Estimates from a network trained on simulations for real and hypothetical materials (not simulated directly).

formula  space group  functional  result
Pd2FeAl  No. 123  ML-DFT-r2SCAN  longitudinal sound speed 5.28 km/s
Fe2SnSe5  No. 14  ML-r2SCAN+rVV10 shifted to the HSE06 gap  direct absorption at 589 nm 24.4 per μm
K3Ba2Zr4F23  No. 14  ML-DFT-r2SCAN  cohesive energy 5.55 eV/atom
cesium hexachloroselenate(IV) (Cs2SeCl6)  No. 139  ML-r2SCAN+rVV10  estimated least direct gap 2.66 eV
SrPaH7  No. 8  ML-GW (G0W0@r2SCAN)  estimated least direct gap with spin-orbit coupling 2.70 eV
F-43m LuNiSb (110) on top of R-3m GeSb2Te4 (0001)  -  ML-r2SCAN+rVV10  shortest distance across 2.56 Å
Fm-3m Cs2ZrCl6 (110) on top of I-42d AgAlS2 (101)  -  ML-r2SCAN+rVV10  interface dipole -1.00 eV
La2NiP  No. 63  ML-DFT-r2SCAN  colour CIELAB (L*) 71.2
CaGa2C2  No. 140  ML-DFT-r2SCAN  highest phonon frequency 814 cm-1
CuFe3Cl8  No. 12  ML-r2SCAN+U+rVV10 shifted to the HSE06 gap  efficiency of an ideal solar cell 0.5 μm thick by direct absorption 21.3 %
SrGe3S4  No. 6  ML-DFT-r2SCAN  r2SCAN gap without the coupling 0.93 eV
La8Y5Ga9As2  No. 47  ML-r2SCAN+rVV10  transverse sound speed 2.37 km/s